These calculated values have been blurred a little, so none is exact

With approximate HSE06, we obtain for migration of the Fe interstitial in aluminum arsenide (AlAs) (q = 0, unpaired electrons: 2) a migration barrier (in all three dimensions) of 0.93 eV. With approximate r²SCAN, we obtain for migration of the B interstitial in gallium phosphide (GaP) (q = -1) a migration barrier (in all three dimensions) of 0.9 eV. With approximate HSE06, we obtain for vacancy-assisted diffusion of substitutional La on B sites in zinc-blende BN (q = -3) a migration barrier (in all three dimensions) of 5.02 eV. With approximate r²SCAN, we obtain for vacancy-assisted diffusion of substitutional Pd on Rh sites in Rh a migration barrier (in all three dimensions) of 1.82 eV. Calculations on migration of the S interstitial in bixbyite In2O3 (q = +2) with approximate r²SCAN yield a migration barrier (in all three dimensions) of 1.46 eV. Calculations on migration of the Ar interstitial in Ge (q = 0) with approximate r²SCAN yield a migration barrier (in all three dimensions) of 0.67 eV. With approximate r²SCAN, we obtain for migration of the Na interstitial in monoclinic ZrO2 (q = +1) a migration barrier (within the (-1 0 2) plane) of 2.28 eV. With approximate HSE06, we obtain for migration of the Pd interstitial in β-Si3N4 (q = 0) a migration barrier (along [0 0 1]) of 0.21 eV. With approximate HSE06, we obtain for Pd migration by the interstitial mechanism in MgO (space group Fm-3m) (rock-salt, charge 0) a migration barrier (in all three dimensions) of 0.59 eV. With approximate HSE06, we obtain for migration of the Cl interstitial in bulk 2H-WS2 (q = -1) (remark: r2SCAN's barrier changed by -0.32 eV from the smaller supercell to the larger, so it may not be converged in the cell's size) a migration barrier (within the (0 0 1) plane) of 1.49 eV. Calculations on Ca migration by the vacancy mechanism in ZnSe (space group F-43m) (zinc-blende, on Zn's site, paired with a vacancy of Zn, charge -2) with approximate r²SCAN (remark: The r2SCAN search in 128 sites also met a path whose top is at only about 1.3 eV) yield a migration barrier (in all three dimensions) of 1.93 eV. With approximate r²SCAN, we obtain for migration of the Pd interstitial in tetragonal SrTiO3 (q = +2) a migration barrier (in all three dimensions) of 3.28 eV. Calculations on migration of the P interstitial in monoclinic HfO2 (q = +5) with approximate r²SCAN yield a migration barrier (within the (1 0 0) plane) of 2.23 eV. Calculations on Br migration by the interstitial mechanism in C (space group Fd-3m) (diamond-cubic, charge -1) with approximate r²SCAN (remark: r2SCAN's barrier changed by +0.36 eV from the smaller supercell to the larger, so it may not be converged in the cell's size) yield a migration barrier (in all three dimensions) of 6.1 eV. With approximate r²SCAN, we obtain for migration of the P interstitial in α-quartz GeO2 (q = +5) a migration barrier (along [0 0 1]) of 2.79 eV. With approximate r²SCAN, we obtain for Ti migration by the vacancy mechanism in W (space group Im-3m) (bcc, on W's site, paired with a vacancy of W) a migration barrier (in all three dimensions) of 2.06 eV. With approximate r²SCAN, we obtain for migration of the Ru interstitial in indium phosphide (InP) (q = 0, unpaired electrons: 2) a migration barrier (in all three dimensions) of 0.36 eV. With approximate r²SCAN, we obtain for Si migration by the interstitial mechanism in SnO (space group P4/nmm) (tetragonal, charge 0) (remark: In r2SCAN a form with the displaced host atom further from the guest, or the host further rearranged, lies up to 0.2 eV below the lowest compact form; In r2SCAN, at the lowest form, the triplet lies only +0.07 eV from the closed shell before it relaxes, and no path was calculated in it) a migration barrier (within the (0 0 1) plane) of 2.09 eV. With approximate HSE06, we obtain for migration of the O interstitial in zinc telluride (ZnTe) (q = -2) a migration barrier (in all three dimensions) of 1.32 eV. With approximate r²SCAN, we obtain for vacancy-assisted diffusion of substitutional Te on Si sites in 3C-SiC (q = +1, unpaired electrons: 1) a migration barrier (in all three dimensions) of 5.26 eV. Calculations on migration of the Cl interstitial in orthorhombic Si2N2O (q = +1) with approximate r²SCAN yield a migration barrier (along [0 0 1]) of 0.79 eV. With approximate HSE06, we obtain for migration of the As interstitial in fluorite-type CaF2 (q = +3) (remark: 3 of the search's elastic bands or relaxations gave no result, which could hide a lower path; r2SCAN's barrier changed by -0.37 eV from the smaller supercell to the larger, so it may not be converged in the cell's size; The lowest form's or the saddle's largest moves, in the smaller cell and then in HSE06, add up to over 0.8 Å, so HSE06's value is less sure) a migration barrier (in all three dimensions) of 2.14 eV. With approximate HSE06, we obtain for Na migration by the interstitial mechanism in InGaZnO4 (space group P2/m) (ordered crystalline, charge +1) a migration barrier (along [0 1 0]) of 1 eV.